{"compound": "TiHf2SiO8", "space_group": "I-4", "system": "point defect Gd_Hf, growth conditions most conducive to defect formation", "method": "ML-r2SCAN with HSE06 band edges", "remark": "further charges may be stable", "E_form (EF at midgap) [eV]": -0.10}
{"compound": "MnCo3SO3", "space_group": "Fddd", "system": "Ni on Co's site, in the growth that favours it most", "method": "ML-r2SCAN with HSE06 band edges", "remark": "further charges may be stable", "E_form (EF at midgap) [eV]": 0.50}